Surrogate-model predictions for real and hypothetical materials (not first-principles results).

When a neutral N vacancy in La6AuN (R-3) (N-rich) is calculated with ML-r2SCAN, the defect formation energy is 3.54 eV. When a neutral O vacancy in orthorhombic Li2SnO3 (lithium stannate) (Cmc2_1) (O-rich limit) is calculated with ML-HSE06, the defect formation energy is 3.11 eV. We ran ML-r2SCAN on a neutral O vacancy in K2ThO3 (C2/c) (O-rich) and found that its defect formation energy is 6.69 eV. When a neutral W vacancy in trigonal ScInW2O8 (P-3m1) (W-rich limit) is calculated with ML-r2SCAN+U, the defect formation energy is 10.44 eV. When a neutral Al vacancy in monoclinic Mg2AlSi (P2_1/m) (Al-rich limit) is calculated with ML-r2SCAN, the defect formation energy is 0.66 eV. We ran ML-r2SCAN+U on a neutral O vacancy in monoclinic Na4HgO3 (Cc) (O-rich limit) and found that its defect formation energy is 2.37 eV. We ran ML-r2SCAN on a neutral O vacancy in cubic Sc6ZnO8 (Fm-3m) (O-rich limit) and found that its defect formation energy is 6.28 eV. We ran ML-r2SCAN on a neutral Cu vacancy in orthorhombic Pd2Cu2H (Fddd) (Cu-rich limit) and found that its defect formation energy is 0.82 eV.